Surrogate-model predictions

{"compound": "tetragonal Si3Ge(110) [diamond structure (100)]/orthorhombic Ag2SO4(111) interface", "method": "ML-estimated r2SCAN+rVV10", "work of separation [J/m2]": 1.38}
{"compound": "Fd-3m Ge(111) on Fm-3m CaO(100)", "method": "ML-estimated r2SCAN+rVV10", "work of separation [J/m2]": 0.8}
{"compound": "CoAl(110) on LiCl(001) (rock salt structure)", "method": "ML-estimated r2SCAN+rVV10", "remark": "this method failed a lab check: a work of adhesion's change between two substrates", "work of separation [J/m2]": 0.29}
{"compound": "trigonal HfTe2(0001)/hexagonal MoTe2(0001) interface", "method": "ML-estimated r2SCAN+rVV10", "remark": "this method failed a lab check: work of separation", "work of separation [J/m2]": 0.28}
{"compound": "Fm-3m HfC(100) on I4/mmm Ba4Sb2O(101)", "method": "ML-estimated r2SCAN+rVV10", "remark": "this method failed a lab check: work of separation", "work of separation [J/m2]": 0.84}
{"compound": "Fm-3m Co2MnSn(110) on Pm-3m CoAl(110)", "method": "ML-estimated r2SCAN+rVV10", "work of separation [J/m2]": 3.91}
{"compound": "fcc Cu(110)/fcc Ag(110) interface", "method": "ML-estimated r2SCAN+rVV10", "work of separation [J/m2]": 2.36}
{"compound": "Ga(010)–Mo-ended Mo3Si(001) interface", "method": "ML-estimated r2SCAN+rVV10", "remark": "this method has passed no lab check, and failed one on pairs that react", "work of separation [J/m2]": 3.61}
{"compound": "cubic LaMg(100)/tetragonal Hf3Ge2(111) interface", "method": "ML-estimated r2SCAN+rVV10", "work of separation [J/m2]": 2.36}
{"compound": "cubic FeCo(110)/Pu2C3-type Y2C3(100) interface", "method": "ML-estimated r2SCAN+rVV10", "work of separation [J/m2]": 2.63}
{"compound": "Pm-3m HoTl(110) on I4/mmm Sr2ZnN2(001)", "method": "ML-estimated r2SCAN+rVV10", "remark": "this method failed a lab check: work of separation", "work of separation [J/m2]": 1.24}
{"compound": "tetragonal MoSi2(001)/rhombohedral RbLaSe2(10-14) interface", "method": "ML-estimated r2SCAN+rVV10", "remark": "this method failed a lab check: work of separation", "work of separation [J/m2]": 0.82}
{"compound": "orthorhombic W2C(101)/hexagonal K3Bi(10-10) interface", "method": "ML-estimated r2SCAN+rVV10", "remark": "this method failed a lab check: work of separation", "work of separation [J/m2]": 1.23}
{"compound": "hexagonal Nb3Te4(10-10)/δ-NbN(100) interface", "method": "ML-estimated r2SCAN+rVV10", "work of separation [J/m2]": 1.43}
{"compound": "C15 YPt2(110)/HfO2(010) (Pbca) interface", "method": "ML-estimated r2SCAN+rVV10", "remark": "this method failed a lab check: work of separation", "work of separation [J/m2]": 2.11}
{"compound": "Pt3Sn(111) on ZrSiO4(101) (zircon structure)", "method": "ML-estimated r2SCAN+rVV10", "remark": "this method failed a lab check: a work of adhesion's change between two substrates", "work of separation [J/m2]": 1.3}